Estimated by a model fitted to DFT

[ML-HSE06] hafnium dioxide (Pca2₁, no. 29), complex of a Na dopant on a Hf site and an Y dopant on a Hf site: complex binding energy ((Na_Hf-Y_Hf)⁻² from Na_Hf⁻¹ + Y_Hf⁻¹, positive if bound) = 0.1 eV
[ML-estimated HSE06] 4H-carborundum, complex of an As dopant on a C site and a C self-interstitial (remark: shallow levels aren't counted): (+2/+1) double donor level above the valence band = 1.16 eV
[ML-r2SCAN] monoclinic zirconium oxide, vacancy-assisted diffusion of substitutional Ga on O sites, charge state +1: migration barrier = 2.73 eV
[ML-HSE06] gallium mononitride, complex of an As dopant on a Ga site and the F interstitial (remark: shallow levels aren't counted): (+1/−1) transition level above the valence band = 2.81 eV
[ML-HSE06] rutile germanium oxide, complex of a Ca dopant on a Ge site and the Ge vacancy (remark: shallow levels aren't counted): (+1/0) donor level above the valence band = 0.42 eV
[estimated r2SCAN] θ-aluminium oxide, vacancy-assisted diffusion of substitutional Cl on O sites, charge state -1: migration barrier = 4.72 eV